# Neural-network predictions

When AcNp2Pb6S12 (No. 55) is calculated with ML-r²SCAN and r²SCAN+rVV10, the low-frequency dielectric constant is 40.8.

When InPO4 (No. 62) is calculated with ML-r2SCAN meta-GGA, the low-frequency dielectric constant is 8.8.

We ran ML-r2SCAN meta-GGA on La3GaO3N2 (No. 62) and found that its low-frequency dielectric constant is 36.4.

We ran ML-r2SCAN meta-GGA on MgSc2SiO6 (No. 14) and found that its low-frequency dielectric constant is 17.4.